- amorphous Co66B22Hf12: ML-r2SCAN (remark: a learned potential made the glass) mass density (ρ) 9.71 g cm⁻³
- VSe2/1L BiOCl junction: ML-r2SCAN+rVV10 with HSE06 band edges (remark: this method failed a lab check) Schottky barrier to the conduction band 0.55 eV